A fitted model's guesses for known or invented materials (not calculations).

With ML-r2SCAN+rVV10 shifted to the HSE06 gap, we obtain for Rb2Cu2GeS2O4 (P-1, #2) an α at 589 nm (direct transitions only) of 0.0 per μm.
Calculations on Cs5CuSb2 (R-3m) with ML-r2SCAN+rVV10 shifted to the HSE06 gap yield an α at 589 nm (direct transitions only) of 4.5 per μm.
With ML-r2SCAN+U shifted to the HSE06 gap, we obtain for SrMn3SiF12 (Fm-3m) an α at 589 nm (direct transitions only) of 0.0 per μm.
Calculations on Bi2HfO4S (Pc, #7) with ML-r2SCAN+rVV10 shifted to the HSE06 gap yield an α at 589 nm (direct transitions only) of 0.1 per μm.
With ML-r2SCAN shifted to the HSE06 gap, we obtain for Na2CeO3 (C2/m, #12) an α at 589 nm (direct transitions only) of 0.0 per μm.
With ML-r2SCAN+U shifted to the HSE06 gap, we obtain for Na3CeNb2O8 (P-3m1) an α at 589 nm (direct transitions only) of 0.0 per μm.
With ML-r2SCAN shifted to the HSE06 gap, we obtain for Sc2In2Ag2O7 (P-31m) an α at 589 nm (direct transitions only) of 0.0 per μm.
Calculations on Tl3LuS3 (P21/m, #11) with ML-r2SCAN+rVV10 shifted to the HSE06 gap yield an α at 589 nm (direct transitions only) of 0.3 per μm.
With ML-r2SCAN shifted to the HSE06 gap, we obtain for Mn2Cr2GaNiS8 (P-1, #2) an α at 589 nm (direct transitions only) of 15.1 per μm.
With ML-r2SCAN+U shifted to the HSE06 gap, we obtain for Fe2CrVO6 (R3) an α at 589 nm (direct transitions only) of 0.1 per μm.
Calculations on NaAgYBr5 (C2/c, #15) with ML-r2SCAN+rVV10 shifted to the HSE06 gap yield an α at 589 nm (direct transitions only) of 0.0 per μm.
Calculations on MnHgS4 (Imma, #74) with ML-r2SCAN shifted to the HSE06 gap yield an α at 589 nm (direct transitions only) of 22.0 per μm.
Calculations on Li2PbTcBr8 (P-1, #2) with ML-r2SCAN+rVV10 shifted to the HSE06 gap yield an α at 589 nm (direct transitions only) of 1.3 per μm.
With ML-r2SCAN+rVV10 shifted to the HSE06 gap, we obtain for C12H10Ca2O11S2 (C2/c, #15) an α at 589 nm (direct transitions only) of 0.0 per μm.
With ML-r2SCAN+rVV10 shifted to the HSE06 gap, we obtain for Ge12H10N2Ti4SZn (C2/c, #15) an α at 589 nm (direct transitions only) of 20.4 per μm.
Calculations on CuIn2SiO6 (P1) with ML-r2SCAN shifted to the HSE06 gap yield an α at 589 nm (direct transitions only) of 0.0 per μm.
Calculations on TcVCl6 (P31m, #157) with ML-r2SCAN+U+rVV10 shifted to the HSE06 gap yield an α at 589 nm (direct transitions only) of 1.2 per μm.
Calculations on Sr2S3O8 (P-1, #2) with ML-r2SCAN+U shifted to the HSE06 gap yield an α at 589 nm (direct transitions only) of 0.0 per μm.
With ML-r2SCAN+U shifted to the HSE06 gap, we obtain for NaCdN2F6 (P-1, #2) an α at 589 nm (direct transitions only) of 0.0 per μm.
With ML-r2SCAN shifted to the HSE06 gap, we obtain for Rb4As3H14Ir3 (P41212, #92) an α at 589 nm (direct transitions only) of 0.0 per μm.
Calculations on FrAlF4 (P4/mbm) with ML-r2SCAN shifted to the HSE06 gap yield an α at 589 nm (direct transitions only) of 0.0 per μm.
Calculations on Tl2TiSe4 (Pbca, #61) with ML-r2SCAN+rVV10 shifted to the HSE06 gap yield an α at 589 nm (direct transitions only) of 13.8 per μm.
Calculations on KZnBrCl2 (P21/m) with ML-r2SCAN+rVV10 shifted to the HSE06 gap yield an α at 589 nm (direct transitions only) of 0.0 per μm.
Calculations on C15H18P2O3 (P-1) with ML-r2SCAN+rVV10 shifted to the HSE06 gap yield an α at 589 nm (direct transitions only) of 0.0 per μm.